Estimated by a model fitted to DFT

At the ML-predicted HSE06 level, Mn on In's site next to Sn on In's site in bixbyite In2O3 (Ia-3) (remark: shallow levels aren't counted) shows a triple donor level (3+/2+) above Ev of 0.2 eV. At the estimated HSE06 level, the Mg_{Si}–Sn_{Si} complex in beta-Si3N4 shows a complex binding energy (positive if bound) for Mg_{Si}[0] + Sn_{Si}[0] → (Mg_{Si}–Sn_{Si})[0] of 0.33 eV. At the ML-HSE06 level, S migration by the interstitial mechanism in Al2O3 (C2/m) (θ-phase, charge +2) shows a migration barrier of 0.73 eV. According to ML-HSE06, the Ga_{Al}–Mn_{i} complex in wurtzite AlN has a complex binding energy (positive if bound) for neutral defects of 0.12 eV. At the ML-estimated HSE06 level, the Ca_{Hf}–Cr_{i} complex in baddeleyite-type HfO2 shows a complex binding energy (positive if bound) for Ca_{Hf}[2-] + Cr_{i}[+] → (Ca_{Hf}–Cr_{i})[-] of 0.93 eV. According to ML-predicted HSE06, the P_{O}–Zn_{Ga} complex in InGaZnO4 (No. 10) (ordered alloy) has a complex binding energy (positive if bound) for P_{O}[-] + Zn_{Ga}[-] → (P_{O}–Zn_{Ga})[2-] of -0.34 eV. At the ML-estimated r2SCAN level, Sb migration by the interstitial mechanism in YOF (R-3m) (rhombohedral, charge +3) shows a migration barrier of 2.01 eV. According to surrogate HSE06, the Y_{Ge}–Cl_{i} complex in alpha-quartz GeO2 (No. 152) (remark: shallow levels aren't counted) has a double donor level (2+/+) above Ev of 0.67 eV. According to surrogate HSE06, the C_{O}–W_{Al} complex in rhombohedral perovskite LaAlO3 (remark: shallow levels aren't counted) has a transition level (5+/3+) above Ev of 1.95 eV. At the ML-predicted HSE06 level, the Hf_{Si}–P_{O} complex in quartz (SiO2) (No. 154) (remark: shallow levels aren't counted) shows a triple donor level (3+/2+) above Ev of 1.15 eV. According to estimated HSE06, interstitial Cl next to interstitial H in cubic Sc2O3 (Ia-3) (remark: shallow levels aren't counted) has a donor level (+/0) above Ev of 3.33 eV. At the ML-estimated HSE06 level, the Ba_{Ga}–Zr_{In} complex in CuAu-I ordered InGaAs2 (No. 115) (ordered alloy) shows a complex binding energy (positive if bound) for EF at midgap of 0.35 eV. According to surrogate HSE06, the Mo_{C}–O_{Si} complex in 4H-SiC (No. 186) has a complex binding energy (positive if bound) for neutral defects of 3.22 eV. According to ML-estimated r2SCAN, diffusion of N-site Sn via N vacancies in rock-salt ZrN has a migration barrier of 4.2 eV. At the surrogate HSE06 level, the Fe_{Y}–Sr_{Y} complex in cubic Y2O3 (No. 206) (remark: shallow levels aren't counted) shows a triple acceptor level (2-/3-) above Ev of 5.65 eV. According to surrogate HSE06, the Lu_{In}–Mn_{In} complex in zinc-blende InP (No. 216) has a complex binding energy (positive if bound) for neutral defects of 0.09 eV. According to ML-estimated HSE06, the B_{Ga}–O_{i} complex in wurtzite GaN has a complex binding energy (positive if bound) for EF at the VBM of 1.29 eV. According to ML-estimated HSE06, the N_{O}–Fe_{i} complex in HfZrO4 (No. 7) (ordered alloy) (remark: shallow levels aren't counted) has a transition level (-/3-) above Ev of 5.4 eV. According to estimated HSE06, the Ge_{Sn}–Mn_{Sn} complex in alpha-SnO has a complex binding energy (positive if bound) for neutral defects of 0.01 eV. At the ML-HSE06 level, the C_{O}–Sn_{Zn} complex in wurtzite ZnO (No. 186) shows a complex binding energy (positive if bound) for EF at midgap of 1.21 eV. At the ML-HSE06 level, the Ge_{Ga}–V_{Ga} complex in zinc-blende GaSb (No. 216) shows a complex binding energy (positive if bound) for Ge_{Ga}[+] + V_{Ga}[2-] → (Ge_{Ga}–V_{Ga})[-] of 0.52 eV. According to ML-HSE06, Ti on Zr's site next to interstitial Cu in monoclinic ZrO2 (P21/c) has a complex binding energy (positive if bound) for Ti_{Zr}[0] + Cu_{i}[+] → (Ti_{Zr}–Cu_{i})[+] of 0.39 eV. At the ML-HSE06 level, the C_{i}–K_{i} complex in zinc-blende GaAs (remark: shallow levels aren't counted) shows a donor level (+/0) above Ev of 0.81 eV. At the ML-predicted HSE06 level, Na on Ca's site next to interstitial Cu in CaF2 (Fm-3m) shows a complex binding energy (positive if bound) for Na_{Ca}[-] + Cu_{i}[-] → (Na_{Ca}–Cu_{i})[2-] of -0.27 eV. According to ML-estimated HSE06, the complex formed by substitutional Sb and interstitial vanadium in diamond cubic Si (No. 227) has a complex binding energy (positive if bound) for EF at the VBM of -0.63 eV. According to surrogate HSE06, the Al_{Mo}–Ga_{Mo} complex in molybdenite (MoS2) (No. 194) has a complex binding energy (positive if bound) for neutral defects of 0.47 eV. According to surrogate HSE06, the V_{O}–Cl_{i} complex in anatase (TiO2) has a complex binding energy (positive if bound) for EF at midgap of 0.21 eV. At the ML-estimated HSE06 level, the P_{Ge}–Si_{i} complex in zinc-blende SiGe (No. 216) (ordered alloy) shows a complex binding energy (positive if bound) for EF at midgap of 0.54 eV. According to ML-HSE06, C on Zn's site next to interstitial Na in ZnTe (F-43m) has a complex binding energy (positive if bound) for C_{Zn}[2+] + Na_{i}[+] → (C_{Zn}–Na_{i})[3+] of -0.51 eV. According to ML-r2SCAN, Ta migration by the interstitial mechanism in Cu2O (Pn-3m) (cuprite, charge +4) has a migration barrier of 1.01 eV. According to estimated HSE06, the Sc_{Mg}–Te_{O} complex in MgO (No. 225) (remark: shallow levels aren't counted) has an acceptor level (0/-) above Ev of 6.3 eV. According to surrogate HSE06, interstitial Sb (Sb_{i}) diffusion in wurtzite BeO (q = +5) has a migration barrier of 4.03 eV.